Rough figures, taken from calculations and perturbed at random

Calculations on Sn on Ga's site next to Zn on Ga's site in InGaZnO4 (P2/m) (an ordered alloy) with approximate HSE06 yield a transition level above valence band (+1/0) of 0.16 eV.
With approximate HSE06, we obtain for the Sb_Ge-H_i complex in rutile GeO2 (remark: at or just beyond a band edge in HSE06) a location of ε(+2/0) above the valence band edge of 4.21 eV.
Calculations on the N_C-V_Si complex in 3C-SiC with approximate HSE06 yield a E(+1/0) − E_VBM of 0.55 eV.
Calculations on the nearest-neighbour configuration of N on the Se sublattice and one N atom in place of a host Se atom in zinc-blende ZnSe with approximate HSE06 (remark: the host may rearrange around N_Se–N_Se(+2)) yield a +3/+2 level relative to the VBM of 0.08 eV.
Calculations on Si on N's site next to a vacancy of N in β-Si3N4 with approximate HSE06 yield a ε(+2/+1) referenced to the valence band edge of 2.01 eV.
With approximate HSE06, we obtain for Si at a Zr site in monoclinic ZrO2 (remark: some electrons of Si_Zr(-2) may be the host's own) a thermodynamic -1/-2 level above the valence band of 4.78 eV.
With approximate HSE06, we obtain for Ga on Al's site next to Ti on Al's site in α-Al2O3 a transition level above valence band (-1/-3) of 7.63 eV.
With approximate HSE06, we obtain for a nearest-neighbor pair of P replacing a N atom and Fe substituting for Ga in hexagonal GaN a E(+1/0) − E_VBM of 0.69 eV.
With approximate HSE06, we obtain for a complex of the C-on-O substitution and the Mg_Hf substitutional defect at nearest-neighbour separation in monoclinic HfO2 a transition level above valence band (+2/+1) of 3.21 eV.
Calculations on Mg at an In site beside Cd substituting for In in zinc-blende InP with approximate HSE06 yield a -1/-2 level relative to the VBM of 0.39 eV.
Calculations on silver in place of one silicon atom in diamond cubic Si with approximate HSE06 yield a transition level above valence band (0/-1) of 0.91 eV.
Calculations on substitutional Al on the C sublattice paired with a missing C atom in diamond (C) with approximate HSE06 yield a thermodynamic charge transition level (0/-1) from the valence band of 1.53 eV.
Calculations on Cu on Zn's site next to interstitial H in wurtzite ZnO (P63mc) with approximate HSE06 yield a transition level above valence band (+1/0) of 1.76 eV.
Calculations on a Mg_Ti substitution in antiferrodistortive SrTiO3 with approximate HSE06 (remark: sensitive to the host's soft mode; the perfect host can distort, which the reference lacks; the host may rearrange around Mg_Ti(0)) yield a 0/-2 ionization level above the VBM of 0.85 eV.
With approximate HSE06, we obtain for substitutional Y on the Zr sublattice in zircon, ZrSiO4 a location of ε(0/-1) above the valence band edge of 0.3 eV.
Calculations on a nearest-neighbor pair of a vacant F site and substitutional Na on the Ca sublattice in fluorite CaF2 with approximate HSE06 yield a 0/-1 level, VBM-referenced of 8.65 eV.